Wherever a method is named below, the value is a machine-learned estimate of what it would give, not a calculation or measurement. Some random noise has been added.

The estimated r2SCAN result for the dopant segregation energy of N on a host lattice site at the interface that Si(111) forms with Ir2Si (remark: an idealized interface) is -1.0 eV.
What does estimated r2SCAN give for the dopant segregation energy of one Be atom in place of a host Si atom at the Si(001) face beneath a layer of Ir (remark: an idealized interface)? about -2.35 eV.
Q: What is the estimated r2SCAN segregation energy (best interface site versus semiconductor bulk, negative values favour pile-up) for substitutional Te on the Si site at the plane of contact between Gd and Si(001) (remark: an idealized interface)? A: about -3.44 eV.
For substitutional S sitting between the ZrGa2 film and the Ge(001) surface (remark: an idealized interface), estimated r2SCAN gives the segregation energy per atom (most stable interface position minus a position inside the semiconductor) as -3.0 eV.
Property: segregation energy; system: As substituting for Si sitting between the Er3Si5 film and the Si(110) surface (remark: an idealized interface); estimated r2SCAN value: -2.08 eV.
For Be on the Ge sublattice sitting between the Li film and the Ge(110) surface (remark: an idealized interface), we find the estimated r2SCAN bulk-to-interface segregation energy to be -1.47 eV.
For an interface between YSe and SiGe(001) containing interstitial Ta (remark: an idealized interface), the segregation energy (minimum dopant energy over interface sites minus its energy within the semiconductor) expected from estimated r2SCAN is -1.9 eV.
The bulk-to-interface segregation energy obtained with estimated r2SCAN for a single Zr interstitial sitting between the YPt2 film and the Si(110) surface (remark: an idealized interface) is -2.11 eV.
The table lists the estimated r2SCAN dopant segregation energy (best interface site relative to the semiconductor interior, negative if the interface is preferred) for an interface between V3Si (A15) and Ge(001) containing substitutional Sn on the Ge site (remark: an idealized interface) as -0.30 eV.
Estimated r2SCAN | Ta at an interstitial site at the interface between ZrMo2 and Si(111) (remark: an idealized interface) | solute segregation energy (energy with the dopant at its preferred interface site less that with it in the semiconductor) | -2.8 eV
